# ML estimates

ML-DFT-r2SCAN run on non-crystalline As23W29Te48 (remark: a learned potential made the glass) finished: static dielectric constant ε0 = 19
ML-DFT-r2SCAN run on non-crystalline 31.6Al2O3-36.8ZrO2-31.6HfO2 (mol%) (remark: a learned potential made the glass) finished: static dielectric constant ε0 = 15
ML-DFT-r2SCAN run on amorphous B44Si26N23H7 at 2.179 g/cm³ (remark: a learned potential made the glass) finished: static dielectric constant ε0 = 12
ML-DFT-r2SCAN run on non-crystalline 61.3Ga2O3-30.6GeO2-8.1SnO2 (mol%) (remark: a learned potential made the glass) finished: static dielectric constant ε0 = 11
ML-DFT-r2SCAN run on non-crystalline 45.3In2O3-25.6Sc2O3-29.1WO3 (mol%) (remark: a learned potential made the glass) finished: static dielectric constant ε0 = 18
ML-DFT-r2SCAN run on non-crystalline 66.7WO3-22B2O3-7.5GeO2-3.8Al2O3 (mol%) (remark: a learned potential made the glass) finished: static dielectric constant ε0 = 7.3
ML-DFT-r2SCAN run on non-crystalline 88WO3-12GeO2 (mol%) (remark: a learned potential made the glass) finished: static dielectric constant ε0 = 11
ML-DFT-r2SCAN run on non-crystalline 63.9ZrO2-28.6La2O3-7.5Nb2O5 (mol%) (remark: a learned potential made the glass) finished: static dielectric constant ε0 = 24
ML-DFT-r2SCAN run on non-crystalline 63TiO2-21.7SiO2-8.7Al2O3-6.5ZrO2 (mol%) (remark: a learned potential made the glass) finished: static dielectric constant ε0 = 16
ML-DFT-r2SCAN run on non-crystalline 59HfO2-41BaO (mol%) (remark: a learned potential made the glass) finished: static dielectric constant ε0 = 16
ML-DFT-r2SCAN run on amorphous Sn50Ga27Ge18In5 oxide (remark: a learned potential made the glass) finished: static dielectric constant ε0 = 13
ML-DFT-r2SCAN run on non-crystalline Al0.54B0.46O0.797N0.468 (remark: a learned potential made the glass) finished: static dielectric constant ε0 = 7.3